# Approximate values from a learned model (not first-principles results)

CaNiSi (Imm2, #44) by ML-r²SCAN => resistivity times mean free path 17.7 ×10⁻¹⁶ Ω m²
ThZr₄Al₄ (Pbam, #55) by ML-r²SCAN => resistivity times mean free path 23.8 ×10⁻¹⁶ Ω m²
Pd₂Co₂Ge (P4/mbm, #127) by ML-r²SCAN => resistivity times mean free path 15.9 ×10⁻¹⁶ Ω m²
LaTa₄Sn₄Ge₂ (Amm2, #38) by ML-r²SCAN => resistivity times mean free path 34.4 ×10⁻¹⁶ Ω m²
Ca6Ti8V2AuN15 (P-421m) by ML-r²SCAN => resistivity times mean free path 34.0 ×10⁻¹⁶ Ω m²
YTa2CoPd (Pca21) by ML-r²SCAN => resistivity times mean free path 18.2 ×10⁻¹⁶ Ω m²
CaY₃Ni₄ (P4/mmm, #123) by ML-r²SCAN => resistivity times mean free path 11.0 ×10⁻¹⁶ Ω m²
Sm₄Lu₁₂V₈SnC₂₀ (Cmc2₁, #36) by ML-r²SCAN => resistivity times mean free path 44.4 ×10⁻¹⁶ Ω m²
Hf₃₂MgPd₇W₈ (P1̄, #2) by ML-r²SCAN => resistivity times mean free path 25.0 ×10⁻¹⁶ Ω m²
CaLa₅P₆ (C2/m, #12) by ML-r2SCAN+rVV10 => resistivity times mean free path 27.7 ×10⁻¹⁶ Ω m²
Ti₄FeC₃ (Pmmm, #47) by ML-r²SCAN => resistivity times mean free path 21.3 ×10⁻¹⁶ Ω m²
Ta₂WRh (P4/mmm, #123) by ML-r²SCAN => resistivity times mean free path 9.7 ×10⁻¹⁶ Ω m²
NbPtTe₅ (Cmcm, #63) by ML-r²SCAN => resistivity times mean free path 38.7 ×10⁻¹⁶ Ω m²
Ca₂In₃Sn (Pmm2, #25) by ML-r²SCAN => resistivity times mean free path 15.1 ×10⁻¹⁶ Ω m²
Ru3FeIn3Ge2 (P-62m) by ML-r²SCAN => resistivity times mean free path 25.7 ×10⁻¹⁶ Ω m²
Sc₂ZnMn₂ (Amm2, #38) by ML-r²SCAN => resistivity times mean free path 22.1 ×10⁻¹⁶ Ω m²
TaCuSiAs₃Rh₆ (Pmmn, #59) by ML-r²SCAN => resistivity times mean free path 19.9 ×10⁻¹⁶ Ω m²
MgTa₂Pd₉ (I4/mmm, #139) by ML-r²SCAN => resistivity times mean free path 23.7 ×10⁻¹⁶ Ω m²
Y4C2Tc5 (C2/m) by ML-r²SCAN => resistivity times mean free path 21.4 ×10⁻¹⁶ Ω m²
ScAg₃SnPtAu₂ (I4̄2m, #121) by ML-r²SCAN => resistivity times mean free path 16.4 ×10⁻¹⁶ Ω m²
Y3Ga2Sn3 (Cmcm) by ML-r²SCAN => resistivity times mean free path 29.4 ×10⁻¹⁶ Ω m²
ZnNi₃Te₃S (R3m, #160) by ML-r2SCAN+rVV10 => resistivity times mean free path 23.3 ×10⁻¹⁶ Ω m²
Hf₅Te₂Se₃ (P4mm, #99) by ML-r2SCAN+rVV10 => resistivity times mean free path 31.2 ×10⁻¹⁶ Ω m²
Ca₂RhZn (Fm3̄m, #225) by ML-r²SCAN => resistivity times mean free path 11.7 ×10⁻¹⁶ Ω m²
Mg3Cu3Ga (Cmcm) by ML-r²SCAN => resistivity times mean free path 13.4 ×10⁻¹⁶ Ω m²
V₂MnFe (P4/mmm, #123) by ML-r²SCAN => resistivity times mean free path 11.2 ×10⁻¹⁶ Ω m²
HfNiSb (F-43m) by ML-r²SCAN => resistivity times mean free path 12.6 ×10⁻¹⁶ Ω m²
Nb₃Ir₂Ge₃ (Cmcm, #63) by ML-r²SCAN => resistivity times mean free path 22.1 ×10⁻¹⁶ Ω m²
BaRh₂ (P6₃/mmc, #194) by ML-r²SCAN => resistivity times mean free path 15.4 ×10⁻¹⁶ Ω m²
ScGa₂Cu₆Ag₃Pd₁₂ (I4/mmm, #139) by ML-r²SCAN => resistivity times mean free path 15.9 ×10⁻¹⁶ Ω m²
Ti₆Ir₃Pd₅Pt₁₀ (P3m1, #156) by ML-r²SCAN => resistivity times mean free path 23.4 ×10⁻¹⁶ Ω m²
ScCo₄Ge₆ (I4̄2m, #121) by ML-r²SCAN => resistivity times mean free path 22.5 ×10⁻¹⁶ Ω m²